Machine-learning estimates, not calculations

- Pm-3m YZn(111) on R-3m CuCrO2(11-20): ML-r²SCAN+rVV10 (remark: this method failed a lab check: work of separation) work of separation W_sep 3 J/m²
- ZnAl2Se4(001)/Si3Ge(110) [diamond structure (100)] interface: ML-r²SCAN+rVV10 work of separation W_sep 1.79 J/m²
- SrTl(110)/HoS(100) interface: ML-r²SCAN+rVV10 work of separation W_sep 1.04 J/m²
- Pm-3m YAg(100) on Fm-3m HfC(100): ML-r²SCAN+rVV10 work of separation W_sep 2.45 J/m²
- Ni(110)/Mo5Si3(101) interface: ML-r²SCAN+rVV10 work of separation W_sep 4.43 J/m²
- Tb(0001)/Hf3AlN(010) interface: ML-r²SCAN+rVV10 work of separation W_sep 3.24 J/m²
- Fm-3m Ni(100) on Pm-3n Nb3Au(100): ML-r²SCAN+rVV10 work of separation W_sep 4.21 J/m²
- hexagonal Co(0001)/Pd3Sn(100) interface: ML-r²SCAN+rVV10 work of separation W_sep 3.37 J/m²